Estimates for ideal, clean interfaces

{"formula": "P63/mmc Zr(0001) on P-3m1 SrMg2N2(10-11)", "xc": "surrogate r2SCAN+rVV10", "remark": "this method failed a lab check: work of separation", "work of separation [J/m²]": 1.41}
{"formula": "PrHg(110) [Pm-3m]/InTe(110) [Fm-3m]", "xc": "surrogate r2SCAN+rVV10", "work of separation [J/m²]": 1.53}